Within an ML model of the study of a defect (r2SCAN, against HSE06's band edges, with one trapped carrier's self-interaction removed), substitutional lithium on the beryllium site (LiBe) in BeTe in P63mc (remark: further charges may be stable) is found to have a defect's formation energy in mid-gap, under the growth that favours it of -0.25 eV.
Within ML-r2SCAN+rVV10, the (211) surface of Ir8HfSi3Se24 in P1 is found to have a surface energy of 0.87 J/m².